Estimates, from a fitted model

# ML-estimated thermal conductivity [W/mK]; ML-estimated highest optical phonon frequency [cm⁻¹]; ML-estimated bulk modulus B [GPa]; ML-estimated coefficient of linear thermal expansion [10⁻⁶/K]; ML-estimated shear modulus G [gigapascals]
AlCu(WO4)2: 2.87 925 166 7.8 67
Cd3Ga4S10: 2.31 374 46.2 7.5 22.0
IrSiTe3: 2.60 449 44.1 11.8 22.3
GaZnNaF6: 3.60 593 62 15.1 30.1
orthorhombic CaIr0.66Pt0.34O3 (Cmcm, No. 63): 3.94 694 162 9.8 64
cubic Pt3Hf3Sb4 (I-43d, No. 220): 2.46 220 140 10.0 58
Bi0.97Sb0.03: 9.0 105 34.3 13.6 12.6
CdLiSb: 3.12 231 41.4 18.5 24.2
In6Cd5ZnSe15: 1.60 242 39.1 8.0 16.0
hexagonal K3SiN0.85Br0.15O3F6 (P6_3/mmc, No. 194): 0.90 1290 22.8 32.7 11.6
SbSi4Cu3: 21.0 402 92 10.9 49.3
DyGdO3: 2.41 613 147 9.2 75
Ga3Al2Ba3Sb3P4: 1.79 393 49.0 10.9 29.0
Rb0.95Ag0.05SbS2: 0.87 338 17.3 27.8 8.9
In2CaSe4: 1.15 244 36.7 13.7 17.3
Hg2CsS3: 0.470 354 26.4 22.0 11.6
RuZrSb: 9.3 241 148 8.7 60
InN0.77P0.23: 27.1 558 109 4.5 49.4
CrH3I3Br3: 0.93 1564 10.8 30.7 6.1
GaTmSbP: 3.06 329 75 9.0 31.7
Ag2CsBr3: 0.170 169 12.0 35.3 5.2
Ti2CoRbO6: 2.27 834 112 8.9 55
ZnSnP0.56As1.44: 2.86 332 64 7.6 34.3
Mg2Rb2S3: 1.52 371 30.9 21.8 15.8